Machine-learning estimates, not calculations

formula; symmetry; case; theory; remark; result
baddeleyite-type HfO2; -; oxygen vacancy beside a P_O substitution; ML-estimated HSE06; shallow levels aren't counted; transition level above valence band (-1/-2) 5.53 eV
4H-SiC; -; Al on Si's site next to Mn on Si's site; estimated HSE06; -; energy gain upon Al_Si(-1) + Mn_Si(+1) → Al_Si–Mn_Si(0) 0.53 eV
zinc-blende GaAs; -; beryllium substituting for gallium paired with potassium on the gallium site; ML-predicted HSE06; -; binding energy (positive if they attract) (Be_Ga(-1) + K_Ga(0) → Be_Ga–K_Ga(-1)) 0.5 eV
zinc-blende CdTe; -; Al_Cd substitution next to Ge on the Cd site; surrogate HSE06; shallow levels aren't counted; +3/+1 thermodynamic level (from VBM) 0.57 eV
rhombohedral LaAlO3; -; interstitial C atom adjacent to Se at a site normally held by O; estimated HSE06; -; complex binding energy for total charge 0 0.42 eV
monoclinic Ga2O3; -; La on Ga's site next to Sn on Ga's site; ML-HSE06; shallow levels aren't counted; location of ε(+2/+1) above the valence band edge 0.32 eV
bixbyite In2O3; -; Be_In-V_In complex; ML-HSE06; shallow levels aren't counted; 0/-1 ionization level above the VBM 1.72 eV
zinc-blende GaP; -; nearest-neighbour pair of one O atom in place of a host P atom and Sn occupying one Ga site; ML-predicted HSE06; shallow levels aren't counted; transition level above valence band (+2/0) 0.57 eV
hafnon, HfSiO4; -; Al at a Si site paired with Cl in place of one O atom; ML-predicted HSE06; shallow levels aren't counted; ε(+1/0) referenced to the valence band edge 0.72 eV
zinc-blende ZnS; -; nearest-neighbor pair of a sodium atom occupying a zinc site and a potassium atom occupying a zinc site; ML-estimated HSE06; shallow levels aren't counted; 0/-2 charge-state transition energy above the VBM 0.68 eV
β-Si3N4; -; nearest-neighbor pair of Te replacing a N atom and an As atom occupying a N site; ML-estimated HSE06; -; binding energy (positive if they attract) (Fermi level at the valence band's top) -0.37 eV
HfZrO4; Pc; complex of magnesium in place of one hafnium atom and tungsten at a zirconium site, an ordered alloy; ML-predicted HSE06; -; binding energy (positive if they attract) (Mg_Hf(-2) + W_Zr(0) → Mg_Hf–W_Zr(-2)) 0.11 eV